Surrogate-model predictions

surrogate r²SCAN+rVV10 run on Pd(111) grown on CuPN2(110) (remark: this method failed a lab check: work of separation) finished: ideal work of separation = 2.41 J m-2